SnGe2O6 in C2/c, oxygen vacancy diffusion, ion charge: -2, path: the easiest by ML-HSE06 on a learned potential's paths => migration barrier 0.83 eV